Surrogate-model predictions

Gd2BiO2(001) [I4/mmm]/PaAs(100) [Fm-3m] by ML-estimated r²SCAN+rVV10 -> ideal work of separation 2.44 J/m^2
K3Sb(10-10) [P63/mmc]/SrNiF6(11-20) [R-3m] by ML-estimated r²SCAN+rVV10 -> ideal work of separation 1.87 J/m^2
TaIr3(100) [Pm-3m]/NbSi2(10-10) [P6222] by ML-estimated r²SCAN+rVV10 -> ideal work of separation 5.41 J/m^2
P6/mmm NdGa2(0001) on R-3 ZnTiO3(0001) by ML-estimated r²SCAN+rVV10 (remark: this method failed a lab check: work of separation) -> ideal work of separation 2.15 J/m^2
P6/mmm ZrB2(0001) on F-43m InSb(111)A by ML-estimated r²SCAN+rVV10 (remark: this method failed a lab check: work of separation) -> ideal work of separation 2.7 J/m^2
P63/mmc AuSn(0001) on P63/mmc Ru(10-10) by ML-estimated r²SCAN+rVV10 -> ideal work of separation 3.39 J/m^2
SrMg(100) [Pm-3m]/NbB(001) [Cmcm] by ML-estimated r²SCAN+rVV10 -> ideal work of separation 2.51 J/m^2
Ni(111)–Sr-terminated SrZrO3(010) interface by ML-estimated r²SCAN+rVV10 (remark: this method failed a lab check: a work of adhesion's change between two substrates) -> ideal work of separation 1.3 J/m^2
RuAl(110)–Nb-terminated Nb2AlC(0001) interface by ML-estimated r²SCAN+rVV10 (remark: this method has passed no lab check, and failed one on pairs that react) -> ideal work of separation 5.15 J/m^2
B13C2(0001) [R-3m]/WSe2(0001) [P63/mmc] by ML-estimated r²SCAN+rVV10 (remark: this method failed a lab check: work of separation) -> ideal work of separation 0.65 J/m^2
LaSn3(110) [Pm-3m]/Cr2AlC(0001) [P63/mmc] by ML-estimated r²SCAN+rVV10 -> ideal work of separation 3.16 J/m^2
KAgO(101) [I4/mmm]/KCl(110) [Fm-3m] by ML-estimated r²SCAN+rVV10 -> ideal work of separation 0.32 J/m^2